Estimated by a model fitted to DFT

With ML-predicted r2SCAN+rVV10, we obtain for Zr(0001) bonded to Na2O(110) (remark: this method failed a lab check: a work of adhesion's change between two substrates) a reversible work per unit area to separate the interface into two free surfaces of 1.9 J/m².

With ML-predicted r2SCAN+rVV10, we obtain for Sr(001) on AlF3(11−20) (rhombohedral trifluoride structure) (remark: this method failed a lab check: a work of adhesion's change between two substrates) a reversible work per unit area to separate the interface into two free surfaces of 0.6 J/m².